Q: What does ML-HSE06 give for Mn on Zr's site in Ag2Zr(SeO3)2F2 [Cmce] (remark: further charges may be stable)?
A: The acceptor level (0/−1) below Ec is 2.87 eV.

Task: estimate the ML-r2SCAN result for Nb3ScCu4 [Pmmm].
Answer: reflectance at 650 nm 56.5 %

Q: What does ML-r2SCAN give for Ba2Zr3CuCl2O8 [P-1] (at 300 K)?
A: The lattice thermal conductivity along the c axis is 1.58 W m-1 K-1.

Q: What does ML-r2SCAN give for AgAlO(SeO4) [C2/c]?
A: The predicted derivative of the smallest direct gap with respect to ln V is 0.26 eV.

Q: What does ML-r2SCAN give for Cr2GaNi2Rh2As4 [R3]?
A: The DOS at EF with SOC is 0.370 per eV per atom.

Task: estimate the ML-r2SCAN+rVV10 with HSE06 band edges result for a film of tetragonal AgInS2(110) on tetragonal Ga2AsP(100) [zincblende (110)].
Answer: conduction band offset of the film with respect to the substrate -1.04 eV

Q: What does ML-HSE06 give for scandium-site zirconium in Sc2O3 [C2/m] (remark: further charges may be stable)?
A: The donor ionization energy (+1/0) is 0.42 eV.

Q: What does ML-HSE06, on the structure from r2SCAN+U, of the electrons alone, at long wavelengths give for Bi2CdMnO6 [R3]?
A: The refractive index n is 2.50.